Surrogate-model predictions

1. HfO2 (Pca21), W_Hf substitutional defect and one C atom in place of a host O atom on neighbouring sites: ML-HSE06 binding energy (positive if they attract) (C_O(-1) + W_Hf(+1) → C_O–W_Hf(0)) 2.78 eV